# Estimates from a network trained on simulations for real and hypothetical materials (not first-principles results)

[ML-DFT-r2SCAN] K2Na2GeSe4 [Fddd], at 300 K: specific-heat-weighted anharmonic phonon linewidth in percent of frequency = 5.82
[ML-DFT-r2SCAN] perovskite SrBiO3, at a temperature of 300 K: specific-heat-weighted anharmonic phonon linewidth in percent of frequency = 5.64
[ML-r2SCAN+rVV10] KGaBrCl3 [P1], at a temperature of 300 K: specific-heat-weighted anharmonic phonon linewidth in percent of frequency = 7.75
[ML-DFT-r2SCAN] Cd(BF4)2 [C2/c], at 300 K: specific-heat-weighted anharmonic phonon linewidth in percent of frequency = 7.00
[ML-DFT-r2SCAN] ErBi2O4I [P4/mmm], at a temperature of 300 K: specific-heat-weighted anharmonic phonon linewidth in percent of frequency = 2.93
[ML-DFT-r2SCAN] MnAl4CdSiO11 [C2], at a temperature of 300 K: specific-heat-weighted anharmonic phonon linewidth in percent of frequency = 1.39
[ML-DFT-r2SCAN] LiSmO2 [P2_1/c], at a temperature of 300 K: specific-heat-weighted anharmonic phonon linewidth in percent of frequency = 5.44
[ML-r2SCAN+U] Ba4Al2Ni2O9 [Imma], at a temperature of 300 K: specific-heat-weighted anharmonic phonon linewidth in percent of frequency = 4.01
[ML-r2SCAN+rVV10] Ba2Se3 [P-1], at a temperature of 300 K: specific-heat-weighted anharmonic phonon linewidth in percent of frequency = 4.22
[ML-r2SCAN+rVV10] YAlSe3 [Cmc2_1], at a temperature of 300 K: specific-heat-weighted anharmonic phonon linewidth in percent of frequency = 1.29
[ML-r2SCAN+rVV10] AgInSnTe4 [I-4], at a temperature of 300 K: specific-heat-weighted anharmonic phonon linewidth in percent of frequency = 1.68
[ML-r2SCAN+rVV10] Sr3GaAs3 [Cmce], at a temperature of 300 K: specific-heat-weighted anharmonic phonon linewidth in percent of frequency = 1.83
[ML-DFT-r2SCAN] NaBaYWO6 [F-43m], at a temperature of 300 K: specific-heat-weighted anharmonic phonon linewidth in percent of frequency = 5.08
[ML-DFT-r2SCAN] Sr2Ca(BO3)2 [C2/m], at 300 K: specific-heat-weighted anharmonic phonon linewidth in percent of frequency = 3.14
[ML-DFT-r2SCAN] Rb2LaB7C2N6 [P-1], at a temperature of 300 K: specific-heat-weighted anharmonic phonon linewidth in percent of frequency = 1.59
[ML-r2SCAN+rVV10] CsLaFeTe3 [Cmcm], at 300 K: specific-heat-weighted anharmonic phonon linewidth in percent of frequency = 2.37
[ML-r2SCAN+U] MgIn2WO6 [R3], at a temperature of 300 K: specific-heat-weighted anharmonic phonon linewidth in percent of frequency = 2.64
[ML-r2SCAN+rVV10] FrErCl4 [P2/c], at a temperature of 300 K: specific-heat-weighted anharmonic phonon linewidth in percent of frequency = 5.50
[ML-r2SCAN+rVV10] Nd2OS2 [P-3m1], at a temperature of 300 K: specific-heat-weighted anharmonic phonon linewidth in percent of frequency = 1.78
[ML-DFT-r2SCAN] Na2MoTeO7 [Ama2], at a temperature of 300 K: specific-heat-weighted anharmonic phonon linewidth in percent of frequency = 5.51
[ML-DFT-r2SCAN] ZrSc5Ga5N10O2 [C2/m], at a temperature of 300 K: specific-heat-weighted anharmonic phonon linewidth in percent of frequency = 1.47
[ML-r2SCAN+U] ZrCo4As2IrO13 [P6_3/mmc], at a temperature of 300 K: specific-heat-weighted anharmonic phonon linewidth in percent of frequency = 1.87
[ML-DFT-r2SCAN] CdTi4(PO4)6 [R-3], at a temperature of 300 K: specific-heat-weighted anharmonic phonon linewidth in percent of frequency = 3.61
[ML-DFT-r2SCAN] La3FeGaO7 [P6_3], at a temperature of 300 K: specific-heat-weighted anharmonic phonon linewidth in percent of frequency = 4.91